ML-r2SCAN and r2SCAN+rVV10 predicts that Ga3Ag3Hg6Se4S8 (R3) has an optical permittivity ε_opt of 8.4.